Estimates, from a fitted model

For each compound: ML-estimated energy gap [eV]; ML-estimated atomic volume Ω [Å³ per atom]; ML-estimated Debye temperature [kelvin]
BaSrGeSe4 = 2.46 30.0 191
Li2Zn(GeS3)2 (#43) = 3.35 21.1 308
Er3InCoS7 = 1.41 20.9 273
C4H19K0.57Cs18.43Hg7N4Se19 (Cmcm) = 2.11 26.5 124
Pr0.12Ga1.88HgTe4 = 1.26 31.3 172
Cr3O16P4Tb = 3.32 11.76 575
Te0.2S0.8 = 2.00 25.9 175
Sr3Sc2Co2S2O5 = 1.68 15.26 351
NaLi2NbCd2Cl12 = 3.60 24.4 199
BiSBr0.87Cl0.13 = 1.89 26.5 152
GaN0.76As0.24 = 1.67 13.66 511
Mg0.11Mn0.89SiN2 = 3.70 10.96 697
FeBrO3H10N2 = 3.02 9.64 343
PbAs2Se4 = 1.18 25.5 179
Ba3Ga2TeO9 = 3.63 13.83 425
Al0.47Ga1.53O3 = 5.31 10.13 609
Ca5Fe0.98Zn0.02Si6O18 = 4.13 12.84 572
Eu2Br0.04B0.96IN2 (R-3m) = 1.90 22.5 218
Nd6Au3S10I = 2.17 23.5 228
NaRe(MoO4)2 = 1.37 13.36 336
TlBiAs2S6 = 1.56 24.3 185
Mg2B10O17 = 9.27 7.93 1021
K2Sm2Sb2Se9 = 1.40 28.6 182
InGaSe3 = 2.12 26.5 203